Estimates for ideal, clean interfaces

Cu2MgSiSe4(010) (Pmn21) grown on zirconium molybdate (20-1) (C2/c) was studied in surrogate r2SCAN+rVV10, where its work of separation equals 0.6 J/m².

Pd3S(111) (Cmcm) grown on tin dioxide (100) (P42/mnm) was studied in surrogate r2SCAN+rVV10 (remark: this method failed a lab check: work of separation), where its work of separation equals 1.2 J/m².

Pm-3m ErMg(110) on Pm-3m NbRh3(111) was studied in surrogate r2SCAN+rVV10, where its work of separation equals 3.7 J/m².

Within surrogate r2SCAN+rVV10, silver pertechnetate (101) (I41/a) grown on zinc cyanamide (110) (I-42d) is found to have a work of separation of 0.8 J/m².

Within surrogate r2SCAN+rVV10, LaMg2(111) (Fd-3m) grown on VTc(100) (Pm-3m) is found to have a work of separation of 3.2 J/m².

Within surrogate r2SCAN+rVV10, dititanium oxide (0001) (P-3m1) grown on YNi2(111) (Fd-3m) is found to have a work of separation of 3.6 J/m².

cesium(100) (Im-3m) grown on Co2MnSn(100) (Fm-3m) was studied in surrogate r2SCAN+rVV10, where its work of separation equals 1 J/m².

Within surrogate r2SCAN+rVV10, nickel(111)/magnesium titanate (10−14) (remark: this method failed a lab check: a work of adhesion's change between two substrates) is found to have a work of separation of 1.3 J/m².

magnesium selenide (100) (Fm-3m) grown on tantalum pentoxide (110) (C2/c) was studied in surrogate r2SCAN+rVV10, where its work of separation equals 0.8 J/m².

AuZn(100) (Pm-3m) grown on zinc tin phosphide (100) (I-42d) was studied in surrogate r2SCAN+rVV10 (remark: this method failed a lab check: work of separation), where its work of separation equals 1.4 J/m².

Within surrogate r2SCAN+rVV10, Cmmm Ta5B6(010) on Cmcm Zr3AlN(001) is found to have a work of separation of 4 J/m².

Ba2NF(10-14) (R-3m) grown on BaMg2As2(0001) (P-3m1) was studied in surrogate r2SCAN+rVV10, where its work of separation equals 1 J/m².

PrHg(111) (Pm-3m) grown on gallium fluoride (0001) (R-3c) was studied in surrogate r2SCAN+rVV10 (remark: this method failed a lab check: work of separation), where its work of separation equals 3 J/m².

Within surrogate r2SCAN+rVV10, Ti6Ge5(010) (Ibam) grown on Zr5Te4(110) (I4/m) is found to have a work of separation of 1.5 J/m².

Within surrogate r2SCAN+rVV10, nickel arsenide (10-10) (P63/mmc) grown on gallium selenide (0001) (P-6m2) (remark: this method failed a lab check: work of separation) is found to have a work of separation of 0.2 J/m².

BaMoO3(110) (Pm-3m) grown on cesium lead bromide (010) (Pnma) was studied in surrogate r2SCAN+rVV10 (remark: this method failed a lab check: work of separation), where its work of separation equals 0.8 J/m².

Within surrogate r2SCAN+rVV10, Fddd Ag2SeO4(011) on Fm-3m LiI(110) is found to have a work of separation of 0.9 J/m².

aluminum(111)/lithium tantalate (10−10) was studied in surrogate r2SCAN+rVV10 (remark: this method failed a lab check: a work of adhesion's change between two substrates), where its work of separation equals 1.1 J/m².

manganese dioxide (100) (P42/mnm) grown on barium metasilicate (001) (P212121) was studied in surrogate r2SCAN+rVV10, where its work of separation equals 0.9 J/m².

nickel monosilicide (001) (Pnma) grown on Ba3P14(010) (P21/c) was studied in surrogate r2SCAN+rVV10 (remark: this method failed a lab check: work of separation), where its work of separation equals 1.1 J/m².

Within surrogate r2SCAN+rVV10, aluminum(111) (Fm-3m) grown on AgCu2PS4(010) (Pmn21) (remark: this method failed a lab check: work of separation) is found to have a work of separation of 0.8 J/m².

Within surrogate r2SCAN+rVV10, titanium aluminide (101)/thorium dioxide (111) (remark: this method failed a lab check: a work of adhesion's change between two substrates) is found to have a work of separation of 1.2 J/m².

magnesium pyrovanadate (010) (P-1) grown on KSnAs(10-10) (P63mc) was studied in surrogate r2SCAN+rVV10, where its work of separation equals 0.6 J/m².

lanthanum(001)/MgB-terminated magnesium diboride (10−14) was studied in surrogate r2SCAN+rVV10 (remark: this method has passed no lab check, and failed one on pairs that react), where its work of separation equals 2.4 J/m².

nickel monoaluminide (110) (Pm-3m) grown on silica(100) (I-42d) was studied in surrogate r2SCAN+rVV10 (remark: this method failed a lab check: work of separation), where its work of separation equals 2.2 J/m².

Within surrogate r2SCAN+rVV10, SrMg(110) (Pm-3m) grown on titanium dioxide (112) (I41/amd) (remark: this method failed a lab check: work of separation) is found to have a work of separation of 1.5 J/m².

Fm-3m TiN(100) on Fm-3m LiI(100) was studied in surrogate r2SCAN+rVV10 (remark: this method failed a lab check: work of separation), where its work of separation equals 0.5 J/m².

Fm-3m PrN(100) on P63mc CdSe(11-20) was studied in surrogate r2SCAN+rVV10, where its work of separation equals 0.6 J/m².

Within surrogate r2SCAN+rVV10, potassium bismuth sulfide (10-14) (R-3m) grown on zinc gallate (100) (Fd-3m) is found to have a work of separation of 0.9 J/m².

Within surrogate r2SCAN+rVV10, silicon(111) (Fd-3m) grown on Ca2PI(0001) (R-3m) is found to have a work of separation of 0.7 J/m².

sodium(110) (Im-3m) grown on chromium aluminum carbide (0001) (P63/mmc) was studied in surrogate r2SCAN+rVV10, where its work of separation equals 1.3 J/m².

Within surrogate r2SCAN+rVV10, Fd-3m HfW2(111) on P213 CoSi(111) is found to have a work of separation of 5 J/m².